According to ML-r²SCAN+rVV10 with HSE06 band edges, hexagonal Si3N4(10-10) on tetragonal BaSe3(001) has a valence offset (film less substrate) of -0.87 eV. According to ML-r²SCAN+rVV10 with HSE06 band edges, tetragonal AgYTe2(001) on ilmenite-type CaSnO3(01-12) has a valence offset (film less substrate) of 3.31 eV. According to ML-r²SCAN+rVV10 with HSE06 band edges, Fd-3m La2Zr2O7(110) on F-43m SiC(110), fit 3 has a valence offset (film less substrate) of -1.55 eV. At the ML-r²SCAN+rVV10 with HSE06 band edges level, cubic LuNiSb(100) on tetragonal Sr2TiO4(001) shows a valence offset (film less substrate) of 3.24 eV. At the ML-r²SCAN+rVV10 with HSE06 band edges level, MoSi2-type OsAl2(001) on fergusonite GdNbO4(110) (remark: 4f levels left out) shows a valence offset (film less substrate) of 3.97 eV. At the ML-r²SCAN+rVV10 with HSE06 band edges level, rocksaline MgMoN2(0001) on trigonal Te(10-10) shows a valence offset (film less substrate) of 0.32 eV. At the ML-r²SCAN+rVV10 with HSE06 band edges level, tetragonal Pb2ZrTiO6(110) [perovskite (100)] on cubic SrS(100) shows a valence offset (film less substrate) of -0.76 eV. At the ML-r²SCAN+rVV10 with HSE06 band edges level, cubic BaS(100) on hexagonal WSe2(0001) shows a valence offset (film less substrate) of -0.09 eV. At the ML-r²SCAN+rVV10 with HSE06 band edges level, cubic BaF2(110) on GeC(110) (F-43m) shows a valence offset (film less substrate) of -4.55 eV. At the ML-r²SCAN+rVV10 with HSE06 band edges level, zinc-blende ZnTe(110) on 4H SiC(0001)A shows a valence offset (film less substrate) of 0.87 eV. According to ML-r²SCAN+rVV10 with HSE06 band edges, columbite CaNb2O6(100) on HfSnO4(102) (P2_1) [ferroelectric hafnia (210)] has a valence offset (film less substrate) of 0.15 eV. At the ML-r²SCAN+rVV10 with HSE06 band edges level, hexagonal BeO(10-10) on cubic PbTe(111) shows a valence offset (film less substrate) of -4.30 eV. According to ML-r²SCAN+rVV10 with HSE06 band edges, F-43m GaSb(110) on Fd-3m Ge(110) has a valence offset (film less substrate) of -0.21 eV. At the ML-r²SCAN+rVV10 with HSE06 band edges level, Cmce BaB2Se6(001) on Pnma Sb2S3(100) shows a valence offset (film less substrate) of -0.20 eV. According to ML-r²SCAN+rVV10 with HSE06 band edges, trirutile MgSb2O6(101) on InSe(0001) (P-6m2) has a valence offset (film less substrate) of -2.45 eV. According to ML-r²SCAN+rVV10 with HSE06 band edges, cubic GaSb(110) on cubic ScN(100) has a valence offset (film less substrate) of 0.67 eV. At the ML-r²SCAN+rVV10 with HSE06 band edges level, tetragonal PdS(110) on cubic RbCaF3(110), lattice match 3 shows a valence offset (film less substrate) of 3.77 eV. According to ML-r²SCAN+rVV10 with HSE06 band edges, orthorhombic Sr3P4(110) on orthorhombic Te2SO7(010) has a valence offset (film less substrate) of 3.32 eV. At the ML-r²SCAN+rVV10 with HSE06 band edges level, hexagonal BN(0001) on cubic BaO(100) shows a valence offset (film less substrate) of -2.60 eV. According to ML-r²SCAN+rVV10 with HSE06 band edges, zircon-type GdVO4(100) on fergusonite GdNbO4(110) (remark: 4f levels left out) has a valence offset (film less substrate) of -0.74 eV. According to ML-r²SCAN+rVV10 with HSE06 band edges, SiC(110) (F-43m) on tetragonal TeO2(101) has a valence offset (film less substrate) of 1.16 eV. According to ML-r²SCAN+rVV10 with HSE06 band edges, orthorhombic K2Se3(010) on rhombohedral InSe(0001) has a valence offset (film less substrate) of 0.76 eV. According to ML-r²SCAN+rVV10 with HSE06 band edges, cubic LiBr(100) on cubic GaP(110) has a valence offset (film less substrate) of -2.14 eV. At the ML-r²SCAN+rVV10 with HSE06 band edges level, cubic KZnF3(110) on cubic Ag2O(110) shows a valence offset (film less substrate) of -3.25 eV. At the ML-r²SCAN+rVV10 with HSE06 band edges level, Fm-3m BaO(100) on I4/mmm Nd2O2Te(102) (remark: 4f levels left out) shows a valence offset (film less substrate) of -1.76 eV. At the ML-r²SCAN+rVV10 with HSE06 band edges level, Fm-3m CsH(111) on 6H SiC(0001)B shows a valence offset (film less substrate) of -0.95 eV. At the ML-r²SCAN+rVV10 with HSE06 band edges level, Fm-3m SrO(100) on C2/c NdNbO4(110) (remark: 4f levels left out) shows a valence offset (film less substrate) of 0.71 eV. According to ML-r²SCAN+rVV10 with HSE06 band edges, cubic LiCl(100) on tetragonal SnO2(110) has a valence offset (film less substrate) of 0.46 eV. At the ML-r²SCAN+rVV10 with HSE06 band edges level, tetragonal K2HgO2(001) on rhombohedral NaInS2(10-14) shows a valence offset (film less substrate) of 0.03 eV. At the ML-r²SCAN+rVV10 with HSE06 band edges level, orthorhombic RbO(011) on rhombohedral MgTiO3(01-12) shows a valence offset (film less substrate) of 3.66 eV. At the ML-r²SCAN+rVV10 with HSE06 band edges level, R-3m RbTmO2(0001) on R-3c Al2O3(0001) (remark: 4f levels left out) shows a valence offset (film less substrate) of 2.67 eV. At the ML-r²SCAN+rVV10 with HSE06 band edges level, cubic PbS(111) on orthorhombic Sb2Se3(100) shows a valence offset (film less substrate) of 1.26 eV.